Machine-learning estimates, not calculations

MgPd (110) (Pm-3m) deposited on tantalum nitride (100) (Fm-3m) / ML-r²SCAN+rVV10 / work of separation 1.96 J/m²
yttrium dihydride (111) (Fm-3m) deposited on LaMg2 (100) (Fd-3m) / ML-r²SCAN+rVV10 / work of separation 1.26 J/m²
Pm-3m ThTe(110) on P63/mmc Hf(10-11) / ML-r²SCAN+rVV10 / work of separation 2.38 J/m²
tetraindium tritelluride (010) (Pnnm) deposited on calcium chloride (110) (Pnnm) / ML-r²SCAN+rVV10 / work of separation 0.2 J/m²
thorium (100) (Fm-3m) deposited on ThGe (100) (Fm-3m) / ML-r²SCAN+rVV10 / work of separation 2.25 J/m²
CZTS (001) (I-4) deposited on rhodium(III) oxide (100) (Pbcn) / ML-r²SCAN+rVV10 / work of separation 2.02 J/m²
ditantalum nitride (10-10) (P-31m) deposited on hafnium monosilicide (210) (Pnma) / ML-r²SCAN+rVV10 / work of separation 3.82 J/m²
Im-3m Mo(110) on Pm-3m Sr3BiN(110) / ML-r²SCAN+rVV10 (remark: this method failed a lab check: work of separation) / work of separation 1.03 J/m²
VTc (111) (Pm-3m) deposited on scandium monogermanide (001) (Cmcm) / ML-r²SCAN+rVV10 / work of separation 3.72 J/m²
film of palladium (111) on dinickel boride (112) (CuAl2 type) / ML-r²SCAN+rVV10 (remark: this method has passed no lab check, and failed one on pairs that react) / work of separation 4.07 J/m²
Pa-3 CuS2(100) on I-43d Y2C3(100) / ML-r²SCAN+rVV10 / work of separation 2.96 J/m²
lanthanum (0001) (P63/mmc) deposited on silicon (110) (Fd-3m) / ML-r²SCAN+rVV10 (remark: this method failed a lab check: work of separation) / work of separation 2.93 J/m²